A fitted model's guesses for materials that may not exist (not first-principles results)

[ML-r2SCAN+rVV10 and PBEsol+U] In2Ga2SnTe4 in P3: εs = 16
[ML-r2SCAN with HSE06 band edges] AgPt2S3 in P-3m1, vacant silver site (remark: further charges may be stable): (0/−) CTL above the VBM = 0.0 eV
[ML-r2SCAN+rVV10] CaZrIn8Bi8 in R3: shear elastic modulus = 13 GPa
[ML-r²SCAN] TaRh6Sb in I4/mmm: intrinsic resistivity at 300 K = 23 μΩ·cm
[ML-r2SCAN with HSE06 band edges] CuIn2PS2 in I-4m2, germanium substitutional on phosphorus (remark: further charges may be stable): (0/−) CTL above the VBM = 0.3 eV
[ML-r2SCAN+rVV10 with HSE06 band edges] CuAu (101) deposited on CaCO3 (10−14): n-SBH = 4.0 eV
[ML-r2SCAN with HSE06 band edges] Li3BO3 (trilithium borate) in P21/c, silicon substitutional on boron, in the growth regime where the defect forms most readily (remark: further charges may be stable): energy of defect formation with the Fermi level at the gap centre = 1.5 eV
[ML-r2SCAN+rVV10 with HSE06 band edges] hexagonal Mg (0001)/tetragonal Ba2TiSi2O8 (100) Schottky contact (remark: this method failed a lab check): n-SBH = 0.8 eV
[ML-r²SCAN] BaSrAl2Si2N6 in P-3m1: shear elastic modulus = 97 GPa
[an ML model of a dielectric-dependent hybrid+SOC] β-Al0.25In0.25Ga1.5O3/β-Al1.25In0.5Ga0.25O3 on β-Ga2O3(010) (remark: this method failed a lab check): VBM of β-Al0.25In0.25Ga1.5O3 relative to β-Al1.25In0.5Ga0.25O3 = 0.2 eV
[ML-r2SCAN+U] Hg8CaNi7F32 in P1: bulk modulus K = 90 GPa
[ML-r²SCAN] non-crystalline TaLaN (atomic ratio Ta:La:N = 41:14:45) (remark: a learned potential made the glass): formation energy = -1.0 eV/atom
[ML-r2SCAN with hybrid band edges] amorphous Zr0.9Si0.1O1.22N0.52 deposited on GaN (remark: a learned potential made the glass; this method failed a lab check): conduction band offset (Zr0.9Si0.1O1.22N0.52 minus GaN) = 0.8 eV
[ML-r2SCAN, from the Fermi surface] Y2AlBe2 in Immm: direction-averaged plasma frequency = 3.9 eV
[ML-r²SCAN] Mn (manganese metal) in I-43m, Y as a dilute alloying solute: dissolution energy from the elemental solute = 0.5 eV
[ML-HSE06] SrSc2O4 (strontium scandate) in R-3m: predicted VBM–CBM gap = 4.8 eV
[ML-r²SCAN] Co2HfSi in Fm-3m, (111) surface: E_vac − EF = 4.3 eV
[ML-r²SCAN] Ti (titanium) in P63/mmc, B as a dilute alloying solute: dissolution energy from the elemental solute = -0.3 eV
[ML-HSE06] Na2FeWO5F in Imma: predicted VBM–CBM gap = 3.6 eV
[ML-RPBE] Pd4Cu4Au in I4/mmm, (107) surface: energy of adsorption of CO (GGA-RPBE) = -1.4 eV
[ML-r2SCAN+rVV10] TiN(001) on BeAl2O4(100) (olivine structure) (remark: this method failed a lab check): W_sep = 1.3 J/m^2
[ML-r²SCAN] non-crystalline Zr–Ba–La–O (21.3 at.% Zr, 15.1 at.% Ba, 2.3 at.% La and 61.2 at.% O) (remark: a learned potential made the glass): static relative permittivity εr = 18
[ML-r²SCAN] Sb-doped Cu at 800 K: ΔG_seg at grain boundaries = -0.7 eV
[ML-r2SCAN+rVV10] Sr2CaSb2 in Ibam: direction-averaged phonon thermal conductivity of the isotopically pure crystal at 300 K from the Boltzmann transport equation with r2SCAN = 1.4 W/(m·K)